Approximate values: calculated results with some random noise added.

The segregation energy from bulk GaAs obtained with approximate HSE06 for Sb_As at the Al0.5Ga0.5As/GaAs(001) interface (1.56×10¹⁴ per cm²) is about 0.04 eV.
We report the approximate HSE06 partition energy in Al0.25Ga0.75N relative to GaN for Mg_Al or Mg_Ga at the Al0.25Ga0.75N/GaN(0001) interface (2.85×10¹⁴ per cm²) as about -0.02 eV.
For the energy at the top of the highest solute-atom jump for migration of the Hf(Al)–Va(Al) pair in alumina (R-3c, corundum, -2 charge state), the approximate HSE06 value is about 2.28 eV.
Entry for the 2D heterostructure MoSe2/SnSb2Te4: approximate r²SCAN+rVV10 with HSE06 band edges electron barrier from SnSb2Te4 into MoSe2 = 0.62 eV.
If you need the band offset shift (GaAs − Ge) for Se substituting for Ge at the interface between GaAs and the Ge(001) substrate (1.55×10¹⁴ per cm²), approximate r²SCAN gives 0.4 eV.
The approximate HSE06 + spin-orbit coupling prediction for the hole barrier from InAs into GaSb of InAs/GaSb on GaSb(001) is about -0.50 eV.
For the (C(Ga) + As(N)) complex in gallium nitride (remark: As_N–C_Ga(+1) can rearrange into a lower defect; As_N–C_Ga can rearrange into a lower defect), we find the approximate HSE06 binding energy Eb (neutral pair from neutral constituents, energy cost of separating the pair) to be 1.74 eV.
The approximate r²SCAN impurity energy at the interface relative to the Ge interior for Na as an interstitial at the interface of Si0.5Ge0.5 on Ge(001) (1.55×10¹⁴ per cm²) (remark: the alloy is an ordered stand-in) is 0.0 eV.
Note that the approximate HSE06 metastable E_CBM - E(+2/+1) for C(O) in alpha-quartz silica is 5.57 eV.
Turning to the Re(10-10)/ML WS2 contact, the approximate r²SCAN+rVV10 energy per unit area to separate the interface into unrelaxed slabs amounts to 1.7 J m-2.
For the (Zn(Si) + Zn(Si)) complex in silicon, we find the approximate HSE06 binding energy Eb (neutral pair from neutral constituents, energy cost of separating the pair) to be about 1.78 eV.
For the E(-2/-3) - E_VBM for the (Va(O) + C(N)) complex in disilicon dinitride oxide (Cmc21) (remark: at or just beyond a band edge in HSE06), the approximate HSE06 value is about 6.60 eV.
Using approximate r²SCAN+rVV10 with HSE06 band edges, we find that the Schottky barrier Φn for Cr(110)/MgF2(110) (rutile type) is about 2.28 eV.
The short answer is that the approximate r²SCAN lowest calculated energy vs. the NN pair (charge 0, separation 4.52 Å) for Mg on Ti's site next to a vacancy of O in rutile TiO2 (P42/mnm) (remark: sensitive to the host's soft mode) is about -0.14 eV.
